2L-CrCuP2S6 by ML-r2SCAN+rVV10 (remark: this method failed a lab check) -> work of separation W_sep 0.27 J m⁻²
KCuBi2O6 (space group P21/c), (10-1) surface by an ML model of the study of adsorption in HSE06+D4 (starting from r2SCAN's structures) -> energy of adsorption of OH from the D4-corrected HSE06 hybrid functional 1.1 eV
CaCo2(AsO4)2 (space group R-3), (0001) surface, from the bulk band edges by ML-r2SCAN+U -> ionization potential 5.5 eV
crystalline W3Tc/a-Al2O3 interface, with 4.5 interfacial O atoms per nm² by ML-r2SCAN meta-GGA (remark: a learned potential made the glass; this method failed a lab check) -> gate electrode EWF 4.6 eV
germanium zirconium oxide glass (Zr/(Ge+Zr) = 0.2) by ML-r2SCAN+rVV10 (remark: a learned potential made the glass) -> mass density (ρ) 4.0 g/cm3
crystalline Zr/a-HfSiO4 interface, with 4.5 interfacial O atoms per nm² by ML-r2SCAN meta-GGA (remark: a learned potential made the glass; this method failed a lab check) -> gate electrode EWF 3.9 eV
a-SiO2/a-HfO2 interface with B–Be oxide interlayer (cation ratio 75:25) by ML-r2SCAN meta-GGA (remark: a learned potential made the glass; this method failed a lab check; the HfO2 is largely crystalline) -> threshold voltage shift ΔV_th -0.05 V
(110) AlGaBeO4 surface (space group I4mm, no. 107) by an ML model of the study of adsorption in HSE06 (starting from r2SCAN's structures) -> E_ads of H2O (HSE06) -1.1 eV
InMg2AgSe4 (space group I-42m, no. 121), strontium dopant on a silver site by ML-HSE06 hybrid DFT (remark: further charges may be stable) -> (+/0) level relative to the valence band maximum 2.2 eV
C6H8Cl4N4Mg (space group C2/c, no. 15) by ML-r2SCAN+rVV10 -> average electron effective mass 7 m₀
crystalline Hf3AlN4 on amorphous Al2O3 by ML-r2SCAN meta-GGA (remark: a learned potential made the glass; this method failed a lab check) -> gate electrode EWF 4.5 eV
cubic SrS(100) on a fcc Au(110) substrate by ML-r2SCAN+rVV10 (remark: this method failed a lab check) -> W_sep 1.1 J m⁻²
MnCuP3 (space group C2/m), (001) surface by ML-r2SCAN meta-GGA -> WF 5.0 eV
Si0.76Ta0.17Sc0.07Ox glass by ML-HSE06 hybrid DFT (remark: a learned potential made the glass) -> predicted E_gap (incl. tail states) 5.3 eV
(100) MoAlO4 surface (space group I4_1md, no. 109), from the bulk band edges by ML-HSE06 hybrid DFT -> ionization potential 7.3 eV
interface of CaTiO3 with YScO3, strained to BaHf0.25Ti0.75O3 (001) by an ML model of a dielectric-dependent hybrid + SOC (remark: this method failed a lab check) -> CBM of the second layer relative to the first layer 2.8 eV